Formula & Theory & Electron barrier [eV] \\
\hline
Ir(001) on InTaO4(010) (wolframite structure) & ML-r2SCAN+rVV10 with HSE06 band edges & 1.95 \\